Estimates, from a fitted model

# ML-estimated fundamental gap [eV]
ClK$_3$O$_4$Se = 5.18
Ti3PbSe4.9O2.1 = 0.66
Yb2ZnS4 = 2.57
Sn$_{0.26}$Ge$_{0.74}$Sb$_2$S$_4$ = 1.52
Ge$_5$Rb$_{12}$S$_{20}$Zn$_4$ = 3.29
Sb1.98MnSe4Ga0.02 = 0.56
PbBi$_{0.5}$Sb$_{1.5}$Te$_4$ [R$\bar{3}$m, No. 166] = 0.21
Sc$_{0.12}$Ga$_{0.88}$P [P6$_3$mc, No. 186] = 2.10
K10Mg4Ge4S17 = 3.33
BiCeOSe$_2$ = 0.40
K$_2$LiNbS$_4$ = 3.03
P$_2$Te$_{0.82}$Se$_{2.18}$ = 1.82
Cd$_{0.9991}$V$_{0.0009}$Se = 1.76
CoF$_2$FeO$_3$Sr = 1.81
NaBiS$_{1.9}$Se$_{0.1}$ = 0.96
MoNbO$_6$Rb = 3.23